# Learned estimates of DFT results for materials that may not exist (not calculations)

ML-r2SCAN+rVV10 run on melt-quenched amorphous W0.65La0.23Si0.12O2.54 (remark: a learned potential made the glass) finished: formation energy relative to the pure elements = -2.64 eV per atom
ML-r2SCAN+rVV10 with HSE06 band edges run on 1L-WSSe (S side down)/Ti2CCl2 interface (remark: this method failed a lab check) finished: electron barrier height = 0.72 eV
ML-r2SCAN+rVV10 with HSE06 band edges run on Na(110)/ilmenite-structured MgTiO3(10−14) interface finished: electron barrier height = 0.51 eV
ML-r2SCAN run on CsMn6Sn2 in P4/mmm finished: predicted E_gap = 0.00 eV
ML-r2SCAN+U run on K2Li3BO5 in Imm2 finished: E_form = -1.99 eV per atom
an ML model of a dielectric-dependent hybrid with spin–orbit coupling run on KTa0.25Sb0.75O3–BaSn0.25Ti0.75O3 heterointerface on a (001) SrSnO3 substrate (remark: this method failed a lab check) finished: CBO (BaSn0.25Ti0.75O3 relative to KTa0.25Sb0.75O3) = 1.12 eV
ML-r2SCAN run on NbCrN/GaN(0001) finished: energy per unit interface area = 0.00 J m⁻²
ML-r2SCAN, quasi-harmonic to first order run on SbFeAl3P in P4/m finished: mean linear thermal expansion coefficient at 300 K from r2SCAN = 9.5 10⁻⁶/K
ML-r2SCAN+rVV10 run on melt-quenched amorphous Si0.49P0.28Ti0.23O2.14 (remark: a learned potential made the glass) finished: density = 2.56 g/cm³
ML-r2SCAN run on Cu3In5Sn(0001) surface in P3m1 finished: WF = 4.18 eV
ML-r2SCAN+rVV10 with HSE06 band edges run on BaO2H2(10-1)/rhombohedral Al2O3(0001) junction finished: VBO (BaO2H2 relative to Al2O3) = -0.07 eV
ML-r2SCAN with HSE06 band edges run on Nb3Ir/InGaP2(001) (remark: this method failed a lab check) finished: electron barrier height = 0.74 eV
ML-r2SCAN+rVV10 with HSE06 band edges run on SrMg2As2(10-11)/SrHBr(001) junction finished: VBO (SrMg2As2 relative to SrHBr) = 3.24 eV
ML-r2SCAN run on Mg2Be3Fe9Ir2 in R3, (10-11) surface finished: WF = 3.95 eV
ML-r2SCAN run on Hg in Al at 650 K finished: ΔG_seg (bulk → GB) = -0.43 eV
ML-r2SCAN+rVV10 run on melt-quenched amorphous Sb0.18Te0.13Se0.69 (remark: a learned potential made the glass) finished: density = 4.96 g/cm³